Hf2 Ni17 [#194]; ML-r²SCAN; shear modulus 91 GPa
Cs3 H7 Sn1 [#127]; ML-r²SCAN; hole mass 1.1 m_e
Zn2SiSe4 [Pnma], Zn on Si's site, in the growth that favours it most; ML-r2SCAN with HSE06 band edges (remark: further charges may be stable); formation energy with Fermi level in mid gap 0.8 eV
ScRe2Os2Ni3C2 [I4/mmm]; ML-r²SCAN; estimated band gap 0.0 eV